Estimates for ideal, clean interfaces

ML-r2SCAN+rVV10 predicts that the hexagonal NbSi2 (10-10)/β-Mn-type Mo3Al2C (110) interface has an ideal work of separation (W_sep) of 4.1 J m-2.

ML-r2SCAN+rVV10 predicts that the cubic Sc3InN (111)/orthorhombic Cu3Sn (021) interface has an ideal work of separation (W_sep) of 2.67 J m-2.